Within ML-DFT (r2SCAN), Sn2Ir3Zn4Bi (P-4m2, No. 115) is found to have an imaginary relative permittivity (2nk) at 633 nm of 18.6.
Dy2SiO4Se (Pbcm, No. 57) was studied in ML-DFT (r2SCAN), where its mass density equals 7.46 g cm⁻³.
Within ML-DFT (r2SCAN), Sc4AlBi3F24 (C2/c, No. 15) is found to have a mass density of 4.85 g cm⁻³.
CaMgP4Se6S6 (I-4m2, No. 119) was studied in ML-r²SCAN+rVV10 and r²SCAN, where its largest longitudinal open-circuit electric field per unit uniaxial stress equals 99 mV m/N.
Ti4TaMo (C2/m, No. 12) was studied in ML-DFT (r2SCAN), where its unscreened plasma energy (minimum over polarisation directions) equals 3.07 eV.
Within ML-r²SCAN+rVV10 shifted to the HSE06 gap, K2PdBr2I2 (Cmmm, No. 65) is found to have a direct absorption coefficient at 589 nm of 0.0 per μm.
Ag2Ga2SSe3 (C2) (at 300 K) was studied in ML-r²SCAN+rVV10, where its isochoric heat capacity per unit volume equals 1.65 MJ/(m³ K).
Within ML-DFT (r2SCAN), Zr10CdB7 (P-6m2) is found to have a magnetic moment of 0.001 μ_B/atom.